# ML estimates for known or invented materials

* cobalt containing dissolved hydrogen at 800 kelvin: ML-DFT-r2SCAN free energy of segregation to grain boundaries -0.2 eV
* O impurity in HCP Co at T = 600 K: ML-DFT-r2SCAN free energy of segregation to grain boundaries -0.9 eV